ML-r2SCAN with HSE06 band edges gives Pd5In3 on InGaAs2(001) (remark: this method failed a lab check) a Schottky barrier height for electrons of 0.02 eV.